Y3GaSe6 [R-3], Fe on Ga's site
functional: ML-r2SCAN with HSE06 band edges
remark: further charges may be stable
transition level ε(0/-1) measured from the VBM: 1.12 eV

Ga₅P₃Se₃ [#25], Mg replacing Ga (Mg_Ga)
functional: ML-r2SCAN with HSE06 band edges
remark: further charges may be stable
transition level ε(0/-1) measured from the VBM: 0.44 eV

B₇InSb₈ [#216], vanadium replacing B
functional: ML-HSE06
remark: further charges may be stable
transition level ε(0/-1) measured from the VBM: 0.57 eV

ScVO₈Se₂ [#14], Co replacing Sc (Co_Sc)
functional: ML-r2SCAN with HSE06 band edges
remark: further charges may be stable
transition level ε(0/-1) measured from the VBM: 1.66 eV

In2O3 [Pbcn], Ru on O's site
functional: ML-r2SCAN with HSE06 band edges
remark: further charges may be stable
transition level ε(0/-1) measured from the VBM: 2.56 eV

andalusite-type Al₂GeO₅, O self-interstitial (Oᵢ)
functional: ML-HSE06
remark: further charges may be stable
transition level ε(0/-1) measured from the VBM: 2.63 eV

InSb₇P₈O₃₂ [#8], O-on-Sb antisite defect (O_Sb)
functional: ML-HSE06
remark: further charges may be stable
transition level ε(0/-1) measured from the VBM: 1.24 eV

PaMg₂Li₃Se₆ [#12], vacancy on the Mg sublattice (V_Mg)
functional: ML-r2SCAN+rVV10 with HSE06 band edges
remark: further charges may be stable
transition level ε(0/-1) measured from the VBM: 0.55 eV